Output of a DFT surrogate (not simulated directly)

crystal  method  remark  E_form [eV/atom]
chromium-barium amorphous alloy (58 at.% Cr and 42 at.% Ba, 2.394 g/cc)  ML-r2SCAN+rVV10  a learned potential made the glass  0.28